Surrogate-model predictions

trigonal ZrTe2(0001)/rhombohedral Pt3Te4(0001) stack
functional: surrogate r2SCAN+rVV10
W_sep: 0.45 J m-2

cubic NiSi2(110)/cubic Cu3VSe4(100) stack
functional: surrogate r2SCAN+rVV10
remark: this method failed a lab check: work of separation
W_sep: 0.87 J m-2

cubic Ti3AlC(110)/cubic Cs2ZrCl6(110) stack
functional: surrogate r2SCAN+rVV10
remark: this method failed a lab check: work of separation
W_sep: 1.1 J m-2

tetragonal NbP(101)/orthorhombic Rh2S3(010) stack
functional: surrogate r2SCAN+rVV10
remark: this method failed a lab check: work of separation
W_sep: 2.91 J m-2

hexagonal GaN(11-20)/tetragonal Ba4Sb2O(001) stack
functional: surrogate r2SCAN+rVV10
W_sep: 0.98 J m-2

orthorhombic Ir2Si(001)/monoclinic TaTe2(20-1) stack
functional: surrogate r2SCAN+rVV10
W_sep: 1.06 J m-2

Pnma Cr3C2(100) on Pm-3m CsPbCl3(100)
functional: surrogate r2SCAN+rVV10
remark: this method failed a lab check: work of separation
W_sep: 1.76 J m-2

Sr(111) on LiF(110) (rock salt structure)
functional: surrogate r2SCAN+rVV10
remark: this method failed a lab check: a work of adhesion's change between two substrates
W_sep: 0.52 J m-2

P21/c Pd7Se2(001) on Pnma IrGe(001)
functional: surrogate r2SCAN+rVV10
W_sep: 2.79 J m-2

Fddd TiGe2(111) on P63/mcm Zr5Al3C(10-11)
functional: surrogate r2SCAN+rVV10
W_sep: 3.4 J m-2

I4/mcm Cr5B3(101) on Fm-3m Rh(110)
functional: surrogate r2SCAN+rVV10
W_sep: 5.66 J m-2

I4/mcm Cr5B3(001) on I41/amd TiO2(112)
functional: surrogate r2SCAN+rVV10
remark: this method failed a lab check: work of separation
W_sep: 2.85 J m-2